CoNb2O6 (Pbcn) by ML-r2SCAN+U => incompressibility 164 GPa
orthorhombic CaZn₃S₄ (Pmn2₁) by ML-r2SCAN and r2SCAN+rVV10 => ε(0) 8.4
cubic aluminum fluoride by ML-HSE => high-frequency relative permittivity 1.86
trigonal La₂Ir₄CuSn₃ (P3̄m1) by ML-r²SCAN => plasma frequency 3.35 eV
orthorhombic LiNdGeO₄ (Pnma) by ML-r2SCAN, quasi-harmonic to first order => mean linear thermal expansion coefficient at 300 K from r2SCAN 12.4 10⁻⁶/K
junction between GaPSb (Sb content 50%) and In₀.₅Al₀.₃₇₅Ga₀.₁₂₅As, coherently strained to (001)-oriented GaAs by ML-HSE06 + spin-orbit coupling (remark: this method failed a lab check) => barrier height for holes going from GaP₀.₅Sb₀.₅ to In₀.₅Al₀.₃₇₅Ga₀.₁₂₅As 0.43 eV
amorphous Si66Al18Y16 oxynitride with 50% N by ML-r2SCAN+rVV10 (remark: a learned potential made the glass) => energy of formation ΔEf -2.16 eV atom⁻¹
cubic Pu₇Te(111) surface (Fm3̄m) by ML-r²SCAN => surface energy σ 0.90 J/m^2